Estimated by a model fitted to DFT

compound & case & theory & remark & result \\
\hline
β-Ga2O3 & extra, interstitial fluorine atom beside fluorine in place of one oxygen atom & ML-HSE06 & shallow levels aren't counted & transition level below conduction band (+1/0) 3.67 eV \\
diamond & C_i defect paired with Ag substituting for C at nearest-neighbour distance & ML-predicted HSE06 & shallow levels aren't counted & transition level below conduction band (-1/-2) 1.19 eV \\
bulk hexagonal BN & single Mo atom replacing B directly beside the Be-on-B substitution & ML-predicted HSE06 & shallow levels aren't counted & energy of the +1/0 transition below the conduction band bottom 3.53 eV \\